ZrTe16Mo12W3Se16 (P21) was studied in ML-hybrid DFT (HSE06), where its ε∞ equals 13.

the Rh host with Be solute at T = 400 K was studied in ML-DFT (r2SCAN), where its Gibbs free energy of grain boundary segregation equals -0.6 eV.

Within ML-r²SCAN+rVV10, Pm-3m TbMg(100) deposited on P42/mnm NiF2(110) (remark: this method failed a lab check) is found to have a work per unit area to separate the interface into two free surfaces of 2.8 J m-2.

Within ML-hybrid DFT (HSE06), a Fe_N center in MoN2 (molybdenum dinitride) (P63/mmc) (remark: further charges may be stable) is found to have a donor level (+/0) above Ev of 0.3 eV.

Within ML-DFT (r2SCAN), a (112)-oriented Pd2Y6Li surface (Immm) is found to have a WF of 3.2 eV.

Within ML-r²SCAN+rVV10, a (210)-oriented CdCs2GeS4 surface (Pca21) is found to have an E_surf of 0.3 J m-2.

Within ML-DFT (r2SCAN), dilute-limit Ru incorporation in Rh (rhodium) is found to have a solution energy relative to the elemental solute of 0.1 eV.

Within ML-r²SCAN with HSE06's shift, a-Hf0.59Sc0.16Ta0.14Al0.11O1.94 (remark: a learned potential made the glass; this method failed a lab check) is found to have an estimated Tauc gap of 5.1 eV.